Estimates for ideal, clean interfaces

| crystal | method | work of separation (WoS) [J/m2] |
|---|---|---|
| film of Fd-3m HfW2(100) on P-6m2 MoP(0001) | ML-predicted r2SCAN+rVV10 | 5.55 |
| film of Pm-3m ScAl3(111) on Pm-3m ScPd3(111) | ML-predicted r2SCAN+rVV10 | 3.69 |